Estimated by a model fitted to DFT

{"formula": "Fm-3m InTe(100) on Pm-3m SrMg(110)", "xc": "ML-estimated r2SCAN+rVV10", "interfacial work of separation [J/m2]": 1.43}
{"formula": "Fd-3m ScNi2(111) on Pm-3m PrMg(111)", "xc": "ML-estimated r2SCAN+rVV10", "interfacial work of separation [J/m2]": 2.79}
{"formula": "Be(0001) on YB-ended YB2(11−21) (aluminium diboride structure)", "xc": "ML-estimated r2SCAN+rVV10", "remark": "this method has passed no lab check, and failed one on pairs that react", "interfacial work of separation [J/m2]": 2.93}
{"formula": "film of SrBr2(110) (P4/n) on Bi2Se3(0001) (R-3m)", "xc": "ML-estimated r2SCAN+rVV10", "interfacial work of separation [J/m2]": 0.2}
{"formula": "film of Ni(110) (Fm-3m) on VNi3(101) (I4/mmm)", "xc": "ML-estimated r2SCAN+rVV10", "interfacial work of separation [J/m2]": 5.5}
{"formula": "film of PtCoO2(01-12) (R-3m) on TbZn(110) (Pm-3m)", "xc": "ML-estimated r2SCAN+rVV10", "interfacial work of separation [J/m2]": 3.44}
{"formula": "I-42d SiO2(100) on Fm-3m TbN(100)", "xc": "ML-estimated r2SCAN+rVV10", "interfacial work of separation [J/m2]": 1.56}
{"formula": "Pm-3m Fe4N(100) on Pm-3m NbO(100)", "xc": "ML-estimated r2SCAN+rVV10", "interfacial work of separation [J/m2]": 4.28}